Estimated by a model fitted to DFT

Task: estimate the surrogate HSE06 result for the F_O-Be_i complex in hafnon (HfSiO4).
Answer: binding energy of the +1 complex 1.07 eV